Estimates, from a fitted model

# ML-estimated band gap energy [eV]; ML-estimated bulk modulus B [GPa]; ML-estimated modulus of rigidity [gigapascals]
Y$_{6}$SeS$_{12}$ | 2.2 78 37
Lu$_{1.41}$In$_{0.59}$O$_{3}$ | 4.4 162 70
BaGeSe$_{3}$ | 2.0 27.8 14
AgTlHgSiS4 | 2.2 36.8 14
BaSb$_{2}$P$_{2}$O$_{11}$ | 4.1 57 39
Pb0.99Cr0.01S | 0.44 53 29
Rb$_{2}$KFeCl$_{6}$ (Fm-3m, no. 225) | 2.2 19.3 9
Sm$_{2}$Ti$_{1.25}$Sn$_{0.75}$O$_{7}$ | 3.6 180 90
Cs3Bi0.64Sb1.36Br9 | 2.4 13.6 7.3
YSbPd$_{0.5}$Pt$_{0.5}$ | 0.15 109 50
RbSr$_{0.8}$Sn$_{0.2}$I$_{3}$ | 3.2 12.5 6.5
CoCl$_{1.94}$Br$_{0.06}$ | 3.9 24.7 12
Sr$_{2}$ScGeSbS$_{7}$ | 2.1 46.0 23
Dy2Ti2S2O5 | 1.9 129 64
Eu$_{2}$Ge$_{0.8}$Sn$_{0.2}$S$_{4}$ | 2.0 44.6 22
Ti$_{3}$AsSe$_{4}$Br | 0.36 34.9 22
SmCl3O9 | 6.8 31.4 14
CuCSI$_{0.01}$N$_{0.4}$O$_{0.6}$ | 3.1 24.2 11
Cd$_{0.91}$Ag$_{0.09}$Te | 1.3 37.6 13
Pt0.8Ni0.2S | 0.80 126 36
AsS$_{0.98}$Se$_{0.02}$ | 2.3 11.1 7.5
HfTe1.59O0.41 | 0.56 36.1 23
BiBr0.93OF0.07 | 2.8 45.1 23
SrScNO | 2.1 139 90